Compound  Theory  Valence band offset ΔEv (positive if lower in the substrate) [eV]
SrUO4(01-12) with a SrCaSn(001) overlayer  ML-r2SCAN+rVV10 with HSE06 band edges  3.00